Estimated by a model fitted to DFT

Calculations on the Ba-Si pair (Ba_{Zr}–Si_{Zr}) in monoclinic zirconium oxide (space group No. 14) with ML-predicted HSE06 yield a binding energy (positive if they attract) (Ba_Zr(-2) + Si_Zr(0) → Ba_Zr–Si_Zr(-2)) of 1.19 eV.
With surrogate HSE06, we obtain for the Li-Ti pair (Li_{Zn}–Ti_{Zn}) in sphalerite zinc(II) selenide a binding energy (positive if they attract) (Li_Zn(-1) + Ti_Zn(+2) → Li_Zn–Ti_Zn(+1)) of 0.77 eV.
With surrogate HSE06, we obtain for the C-Sn pair (C_{Al}–Sn_{Al}) in cubic aluminium arsenide a binding energy (positive if they attract) (C_Al(-1) + Sn_Al(+1) → C_Al–Sn_Al(0)) of 0.69 eV.
With surrogate HSE06, we obtain for a pair made of Si-site Sn and Si-site vanadium in 4H-carborundum a binding energy (positive if they attract) (Sn_Si(0) + vanadium_Si(0) → Sn_Si–vanadium_Si(0)) of 0.09 eV.
With ML-HSE06, we obtain for Sb on Al's site next to Ti on Al's site in alpha-Al2O3 (space group R-3c) a binding energy (positive if they attract) (Sb_Al(+2) + Ti_Al(0) → Sb_Al–Ti_Al(+2)) of 0.15 eV.
With ML-HSE06, we obtain for the W-Cr pair (W_{Ga}–Cr_{i}) in beta-gallia (space group No. 12) a binding energy (positive if they attract) (W_Ga(0) + Cr_i(+1) → W_Ga–Cr_i(+1)) of 0.57 eV.
Calculations on the Be-Cd pair (Be_{Ga}–Cd_{Zn}) in InGaZnO4 (indium gallium zinc oxide) (space group No. 10) (an ordered alloy) with surrogate HSE06 yield a binding energy (positive if they attract) (Be_Ga(+1) + Cd_Zn(0) → Be_Ga–Cd_Zn(+1)) of 0.29 eV.
With estimated HSE06, we obtain for Sr on Si's site next to interstitial O in diamond cubic Si (space group Fd-3m) a binding energy (positive if they attract) (Sr_Si(+1) + O_i(0) → Sr_Si–O_i(+1)) of 1.03 eV.
With ML-HSE06, we obtain for the Ag-H pair (Ag_{B}–H_{i}) in BN (boron nitride) (space group No. 216) a binding energy (positive if they attract) (between neutral defects) of 4.96 eV.
Calculations on the Li-Sc pair (Li_{Hf}–Sc_{Hf}) in ferroelectric orthorhombic hafnium dioxide with ML-estimated HSE06 yield a binding energy (positive if they attract) (Li_Hf(-3) + Sc_Hf(-1) → Li_Hf–Sc_Hf(-4)) of -0.39 eV.
Calculations on C on Ga's site next to interstitial Cu in zinc-blende GaAs (space group F-43m) with surrogate HSE06 yield a binding energy (positive if they attract) (between neutral defects) of 1.41 eV.
Calculations on the C-P pair (C_{O}–P_{Hf}) in ordered Hf0.5Zr0.5O2 (space group No. 7) (an ordered alloy) with ML-estimated HSE06 yield a binding energy (positive if they attract) (C_O(+4) + P_Hf(+1) → C_O–P_Hf(+5)) of 2.04 eV.
With estimated HSE06, we obtain for the Ca-O pair (Ca_{Mo}–O_{i}) in molybdenite (molybdenum(IV) sulfide) (space group No. 194) a binding energy (positive if they attract) (Ca_Mo(-2) + O_i(0) → Ca_Mo–O_i(-2)) of 0.28 eV.
Calculations on the P-Fe pair (P_{O}–Fe_{i}) in α-quartz germanium oxide (space group No. 152) with estimated HSE06 yield a binding energy (positive if they attract) (P_O(+1) + Fe_i(+1) → P_O–Fe_i(+2)) of 0.59 eV.
Calculations on the In-Si pair (In_{C}–Si_{C}) in C (carbon) (space group No. 227) with ML-predicted HSE06 yield a binding energy (positive if they attract) (In_C(-1) + Si_C(0) → In_C–Si_C(-1)) of -2.66 eV.
With surrogate HSE06, we obtain for the Ca-Sc pair (Ca_{Zr}–Sc_{Zr}) in ZrSiO4 (zirconium orthosilicate) (space group No. 141) a binding energy (positive if they attract) (Ca_Zr(-2) + Sc_Zr(-1) → Ca_Zr–Sc_Zr(-3)) of -0.59 eV.
Calculations on Mg on Ga's site next to interstitial H in wurtzite GaN (space group P63mc) with surrogate HSE06 yield a binding energy (positive if they attract) (Mg_Ga(-1) + H_i(+1) → Mg_Ga–H_i(0)) of 1.12 eV.
Calculations on Li on Al's site next to Mo on Al's site in wurtzite AlN (space group P63mc) with ML-estimated HSE06 yield a binding energy (positive if they attract) (Li_Al(-2) + Mo_Al(+2) → Li_Al–Mo_Al(0)) of 2.3 eV.
Calculations on Nb on Ti's site next to interstitial Mn in rutile TiO2 (space group P42/mnm) with estimated HSE06 yield a binding energy (positive if they attract) (Fermi level at mid-gap) of -0.01 eV.
Calculations on the Sc-vacancy pair (Sc_{Zn}–V_{O}) in wurtzite zinc(II) oxide (space group No. 186) with ML-HSE06 yield a binding energy (positive if they attract) (Sc_Zn(+1) + v_O(+2) → Sc_Zn–v_O(+3)) of -1.25 eV.
With ML-HSE06, we obtain for the F-Ni pair (F_{O}–Ni_{i}) in tetragonal strontium titanium oxide (space group No. 140) a binding energy (positive if they attract) (F_O(+1) + Ni_i(0) → F_O–Ni_i(+1)) of 0.01 eV.
Calculations on the Sr-Na pair (Sr_{Si}–Na_{i}) in β-trisilicon tetranitride with estimated HSE06 yield a binding energy (positive if they attract) (Fermi level at the conduction band's bottom) of -0.08 eV.
With ML-HSE06, we obtain for the Be-N pair (Be_{Si}–N_{O}) in α-quartz silicon dioxide a binding energy (positive if they attract) (Be_Si(0) + N_O(0) → Be_Si–N_O(0)) of 2.83 eV.
With ML-predicted HSE06, we obtain for Sn on In's site next to interstitial Mn in zinc-blende InP (space group F-43m) a binding energy (positive if they attract) (Sn_In(+1) + Mn_i(+1) → Sn_In–Mn_i(+2)) of -0.27 eV.